A fitted model's guesses:

Fe3Pt (space group Fm-3m) by ML-DFT (PBEsol) → room-temperature resistivity 5 μΩ·cm
rhombohedral strontium platinum oxide Sr$_6$Pt$_5$O$_{15}$ (space group R32, #155) by ML-r2SCAN meta-GGA → conduction-band effective mass 6 m₀
trigonal potassium gold bromide K$_6$AuBr$_5$ (space group P$\bar{3}$1m, #162) by ML-r2SCAN+rVV10 → conduction-band effective mass 1.0 m₀
F-43m ZnSe(110) on Fm-3m SrO(100) by ML-r2SCAN+rVV10 (remark: this method failed a lab check) → interfacial work of separation 0.5 J/m2
cubic calcium yttrium nitride Ca$_4$Y$_2$N (space group Fd$\bar{3}$m, #227) by ML-r2SCAN meta-GGA (remark: without LO-TO splitting) → highest-frequency Γ mode without LO–TO splitting 348 cm-1
monoclinic BeCa$_2$GeO$_7$Si (space group P2$_1$, #4) by ML-r2SCAN meta-GGA (remark: without LO-TO splitting) → highest-frequency Γ mode without LO–TO splitting 1027 cm-1
tetragonal barium copper americium oxide Ba$_2$CuAmO$_6$ (space group I4/mmm, #139), Cr$_{Cu}$ defect by ML-r2SCAN with HSE06 band edges (remark: further charges may be stable) → acceptor ionization energy (0/-) 1.9 eV
BaCu4Sb2 (space group R-3m), (10-17) surface by ML-r2SCAN meta-GGA → E$_{vac}$ − E$_F$ 3.6 eV
monoclinic GaS$_2$Se$_2$TlZn (space group C2, #5) by ML-r2SCAN meta-GGA → total (electronic + ionic) dielectric constant 11
In$_x$Al$_{1-x}$N (x = 0.3125)/In$_{0.25}$Al$_{0.6875}$Ga$_{0.0625}$N heterojunction on a (0001) InN substrate by ML-HSE06 + spin-orbit coupling (remark: this method failed a lab check) → conduction band offset of In$_{0.25}$Al$_{0.6875}$Ga$_{0.0625}$N with respect to In$_{0.3125}$Al$_{0.6875}$N 0.1 eV
orthorhombic AsNb$_2$S$_5$Se$_5$ (space group P2$_1$2$_1$2, #18) by ML-r2SCAN+rVV10 (remark: without LO-TO splitting) → highest-frequency Γ mode without LO–TO splitting 461 cm-1
AlN (0001)/VIr$_3$ interface by ML-r2SCAN with HSE06 band edges (remark: this method failed a lab check) → Schottky barrier to the conduction band 3.4 eV
ClFrI2Sn (space group Cm) by ML-r2SCAN+rVV10 → hole effective mass m$_p$* 0.14 m₀
tetragonal Cu$_3$PS$_2$Se$_2$(001) (space group P$\bar{4}$2$_1$m, #113), from the bulk band edges by ML-HSE06 hybrid DFT → ionisation energy 5.3 eV
Cu3TaTe4 (space group P3m1) by ML-r2SCAN+rVV10 → bulk modulus K 37 GPa
triclinic FRuS$_7$Ta$_2$ (space group P$\bar{1}$, #2) by ML-r2SCAN and HSE06 → total (electronic + ionic) dielectric constant 12